Surrogate-model predictions

sinoite (Si2N2O), Mn_Si substitutional defect immediately neighbouring substitutional N on the O site by ML-HSE06 (remark: shallow levels aren't counted) => -2/-3 ionization level above the VBM 4.94 eV
BN (F-43m), Re interstitial in charge state 0, zinc-blende by ML-predicted r2SCAN => migration enthalpy 1.65 eV